| crystal | symmetry | functional | birefringence at long wavelengths |
|---|---|---|---|
| Na5SiAs3 | P21/c | ML-r²SCAN shifted to the HSE06 gap | 0.127 |
| monoclinic H1 P1 Rb1 Se3 | C2/m | ML-r²SCAN+rVV10 shifted to the HSE06 gap | 0.212 |
| monoclinic Cl8 Sr1 Y2 | P2_1/c | ML-r²SCAN shifted to the HSE06 gap | 0.040 |
| Na3AlF6 | R-3 | ML-r²SCAN shifted to the HSE06 gap | 0.0014 |
| monoclinic S3 Tb1 V1 | P2_1/c | ML-r²SCAN+U shifted to the HSE06 gap | 0.30 |
| triclinic As2 O7 Ti1 Zn1 | P-1 | ML-r²SCAN shifted to the HSE06 gap | 0.099 |
| orthorhombic Cr2 N2 O9 | Pnma | ML-r²SCAN+U shifted to the HSE06 gap | 0.170 |
| Sr4MoW3N8O4 | Pmc21 | ML-r²SCAN shifted to the HSE06 gap | 0.36 |
| monoclinic Br5 In1 Mn1 Y1 | C2/c | ML-r²SCAN+U+rVV10 shifted to the HSE06 gap | 0.052 |
| monoclinic Co1 F6 Ga1 | Cm | ML-r²SCAN+U shifted to the HSE06 gap | 0.048 |
| triclinic Ag1 Cl1 F8 Pd2 | P-1 | ML-r²SCAN+rVV10 shifted to the HSE06 gap | 1.27 |
| IOCl3 | P212121 | ML-r²SCAN shifted to the HSE06 gap+SOC | 0.222 |
| H14C13Br2N4O2 | Cm | ML-r²SCAN+rVV10 shifted to the HSE06 gap | 0.29 |
| monoclinic Bi2 O4 Sr1 | C2/m | ML-r²SCAN+U shifted to the HSE06 gap | 0.107 |
| orthorhombic Ca2 O4 Ti1 | Pnma | ML-r²SCAN shifted to the HSE06 gap | 0.040 |
| monoclinic Nb1 O6 Tm1 Zn2 | P2_1/c | ML-r²SCAN shifted to the HSE06 gap | 0.051 |